Estimated by a model fitted to DFT

Crystal	Symmetry	Case	Method	Remark	+2/+1 level relative to the VBM [eV]
monoclinic HfO2	P21/c	In on Hf's site next to Re on Hf's site	surrogate HSE06	shallow levels aren't counted	2.12